Approximate values: calculated results with some random noise added.

When In0.8125Al0.1875As0.4375P0.5625/InP (substrate: InP(001)) is treated with approximate HSE06+SOC, the VBO (In0.8125Al0.1875As0.4375P0.5625 − InP) is 0.4 eV.
Entry for WSTe/W0.5Mo0.5Se2 bilayer: approximate r2SCAN+rVV10 with HSE06 band edges CBO (WSTe − Mo0.5W0.5Se2) = about 1.0 eV.
What does approximate r2SCAN+rVV10 give for the ideal work of separation (unrelaxed) of monolayer α-In2Se3 (octahedral In down) on a Rh(111) electrode? about 1.36 J/m2.
The approximate r2SCAN+rVV10 with HSE06 band edges result for the CBO (BeS − Ca2SnO4) of the BeS(110)/Ca2SnO4(101) interface is 0.70 eV.
Approximate PBE0 predicts the charge-state transition level (0/-) referenced to the VBM for a defect pair of Hf-site Lu and Hf-site Ba in m-HfO2 (remark: the host may rearrange around Ba_Hf–Lu_Hf(0); the host may rearrange around Ba_Hf–Lu_Hf(-1)) to be about 1.2 eV.
Entry for Na migration by the interstitial mechanism in BN (P63/mmc, hexagonal, charge +1): approximate r²SCAN migration barrier in the (0 0 1) plane = 0.0 eV.
In the approximate r²SCAN description of As substituting for Ge or Si at the Si0.5Ge0.5/Si(001) heterointerface (areal density 1.69 × 10¹⁴ cm⁻²) (remark: the alloy is an ordered stand-in), the total energy with the impurity replacing Si in the first atomic layer of Si minus that with it at the main interface site is 0.1 eV.
According to approximate HSE06+SOC, the VBO (GaSb − In0.625Al0.375As0.5625Sb0.4375) for GaSb/In0.625Al0.375As0.5625Sb0.4375 (substrate: GaSb(110)) equals about 0.4 eV.
Applied to O in place of As at the interface of In0.5Al0.5As on In0.5Ga0.5As(001) (1.44×10¹⁴ per cm²), approximate r²SCAN gives the change in the band offsets of In0.5Al0.5As relative to In0.5Ga0.5As as about 0.04 eV.
For reference, the approximate r²SCAN diffusion activation energy for the Cu–vacancy pair moving on the Co sublattice in Co (P63/mmc, hcp) is about 2.28 eV.
If you need the separation work for Pnna GeAsSe(001) on P21 HfZrO4(001) [ferroelectric hafnia (100)], approximate r2SCAN+rVV10 gives about 0.32 J/m2.
Approximate HSE06 binding energy Eb ((C_O-N_O)³⁺ formed from C_O⁴⁺ + N_O⁻, positive means attraction) for a defect pair of O-site N and O-site C in m-HfO2 (remark: a level of C_O–N_O may be missing): about 3.0 eV.
Applied to MoSSe/W0.5Mo0.5S2 bilayer (remark: this method failed a lab check: barrier for holes), approximate r2SCAN+rVV10 with HSE06 band edges gives the VBO (Mo0.5W0.5S2 − MoSSe) as about -0.64 eV.
In this work, the highest TS energy among impurity hops for the Na–vacancy pair moving on the Zn sublattice in ZnS (F-43m, zinc-blende, q = -3) (remark: The guest and the vacancy have formal charges of one sign, so they may repel, and be kept together only by the definition; In r2SCAN a form with the empty site further from the guest, or the host further rearranged, lies up to 0.3 eV below the lowest compact form; The r2SCAN search in 216 sites also met a path whose top is at only about 0.9 eV) at the approximate r²SCAN level is 0.2 eV.
The charge-state transition level (+/0) under the CBM for a defect pair of interstitial N and Ga-site Al in wurtzite GaN (P63mc), according to approximate HSE06, is about 1.23 eV.
At the approximate r²SCAN level, the diffusion activation energy for In migration by the vacancy mechanism in Rh (Fm-3m, fcc, on Rh's site, paired with a vacancy of Rh) is about 3.48 eV.
